Machine-learning estimates, not calculations

SiO2 (100) (P41212)/Si2CN4 (100) interface
functional: ML-estimated r2SCAN+rVV10
ideal work of separation (W_sep): 2.3 J/m2